Estimated by a model fitted to DFT

α2-Ti3Al(10-10) with an orthorhombic PtGe2(101) overlayer by ML-estimated r2SCAN+rVV10 -> work of separation 3.5 J/m²
tetragonal TiSb2(101) with a hexagonal SrPd5(10-10) overlayer by ML-estimated r2SCAN+rVV10 -> work of separation 3 J/m²
pyrite-type RuSe2(100) with a rhombohedral LaCuO3(01-12) overlayer by ML-estimated r2SCAN+rVV10 (remark: this method failed a lab check: work of separation) -> work of separation 1.3 J/m²
trigonal SrZn2P2(0001) with a trigonal IrGe4(0001) overlayer by ML-estimated r2SCAN+rVV10 (remark: this method failed a lab check: work of separation) -> work of separation 1.2 J/m²
rock-salt HoN(100) with an orthorhombic Nb2C(100) overlayer by ML-estimated r2SCAN+rVV10 (remark: this method failed a lab check: work of separation) -> work of separation 2.7 J/m²
Pt(001)/Ti-terminated Ti2AlC(0001) stack by ML-estimated r2SCAN+rVV10 (remark: this method has passed no lab check, and failed one on pairs that react) -> work of separation 6.9 J/m²
orthorhombic Ca3VN3(001) with a cubic FeNi3(111) overlayer by ML-estimated r2SCAN+rVV10 (remark: this method failed a lab check: work of separation) -> work of separation 2.1 J/m²
tetragonal ZrS(001) with a WC-type MoP(10-10) overlayer by ML-estimated r2SCAN+rVV10 -> work of separation 1.7 J/m²